Machine-learning estimates, not calculations

| Crystal | Method | Remark | Interfacial work of separation [J m-2] |
|---|---|---|---|
| perovskite Ti₃AlC(100) on orthorhombic YGe(001) | surrogate r2SCAN+rVV10 | - | 2.45 |
| fcc Ni(100) on fcc Au(110) | surrogate r2SCAN+rVV10 | - | 3.17 |
| Fm-3m AcH2(110) on Pm-3n Mo3Ge(110) | surrogate r2SCAN+rVV10 | - | 2.57 |
| tetragonal KAlF₄(001) on monoclinic BiVO₄(010) | surrogate r2SCAN+rVV10 | - | 0.27 |
| P4/mmm CoPt(101) on Pm-3m LaSn3(111) | surrogate r2SCAN+rVV10 | - | 2.74 |
| hexagonal V₂AlC(0001) on SiO₂(101) [P4₁2₁2] | surrogate r2SCAN+rVV10 | this method failed a lab check: work of separation | 3.24 |
| hexagonal Ru(0001) on monoclinic Pb₂O₃(102̄) | surrogate r2SCAN+rVV10 | this method failed a lab check: work of separation | 2.24 |
| monoclinic HfSe₃(001) on rhombohedral Bi₂Te₃(0001) | surrogate r2SCAN+rVV10 | - | 0.28 |
| trigonal PtSe₂(0001) on tetragonal Hf₂Si(101) | surrogate r2SCAN+rVV10 | - | 1.8 |
| hcp Os(0001) on tetragonal CuAl₂(110) | surrogate r2SCAN+rVV10 | - | 4.9 |
| AlB2-type YSi₂(112̄0) on rock-salt ErAs(100) | surrogate r2SCAN+rVV10 | - | 1.08 |
| orthorhombic Ag₃Sn(001) on rutile RuO₂(110) | surrogate r2SCAN+rVV10 | - | 1.45 |
| I-42m Zr3GeO8(103) on Pnma TlAgTe(001) | surrogate r2SCAN+rVV10 | - | 0.9 |
| Pm-3m ScF3(110) on Pnma Sb2Se3(101) | surrogate r2SCAN+rVV10 | - | 0.38 |
| α-Ti₃AlC₂(0001) on c-BN(110) | surrogate r2SCAN+rVV10 | this method failed a lab check: work of separation | 3.75 |
| tetragonal Sn(101) on rhombohedral YI₃(0001) | surrogate r2SCAN+rVV10 | this method failed a lab check: work of separation | 0.22 |
| P63/mmc Co(0001) on Pmmn Cu3Sn(001) | surrogate r2SCAN+rVV10 | - | 2.94 |
| orthorhombic ZrSi(010) on orthorhombic IrGe(001) | surrogate r2SCAN+rVV10 | - | 2.92 |
| P-3m1 SiTe2(0001) on Cmcm ScGe(111) | surrogate r2SCAN+rVV10 | - | 1.02 |
| cubic YMg(100) on tetragonal BaNb₄O₆(001) | surrogate r2SCAN+rVV10 | - | 2.33 |
| Fm-3m AcH2(110) on Pm-3m LuMg(100) | surrogate r2SCAN+rVV10 | - | 1.48 |
| Nb(110) on N-ended TaN(10−12) (tungsten carbide structure) | surrogate r2SCAN+rVV10 | this method has passed no lab check, and failed one on pairs that react | 3.85 |
| hexagonal Pd₂Si(101̄0) on cubic MgSe₂(110) | surrogate r2SCAN+rVV10 | this method failed a lab check: work of separation | 1.68 |
| antiperovskite K₃AuO(110) on chalcopyrite CuAlTe₂(110) | surrogate r2SCAN+rVV10 | - | 0.76 |
| cubic TbHg(100) on cubic InAs(110) | surrogate r2SCAN+rVV10 | this method failed a lab check: work of separation | 2.27 |
| tetragonal TiGa₃(001) on tetragonal ZnGa₂Se₄(001) | surrogate r2SCAN+rVV10 | this method failed a lab check: work of separation | 2.02 |
| NaCl-type ThGe(100) on MAX-phase V₂GaC(101̄0) | surrogate r2SCAN+rVV10 | - | 1.77 |
| tetragonal WSi₂(001) on hexagonal Ta₄AlC₃(0001) | surrogate r2SCAN+rVV10 | - | 4.54 |
| cubic KTaO₃(110) on cubic LiBr(100) | surrogate r2SCAN+rVV10 | - | 0.52 |
| I4/mcm Nb5Si3(100) on P42/n Nb3Si(100) | surrogate r2SCAN+rVV10 | - | 5 |
| LiYF₄(101) covered by Ir(001) | surrogate r2SCAN+rVV10 | this method failed a lab check: a work of adhesion's change between two substrates | 0.61 |
| hexagonal Nb₃Se₄(112̄0) on cubic LaSn₃(111) | surrogate r2SCAN+rVV10 | - | 0.91 |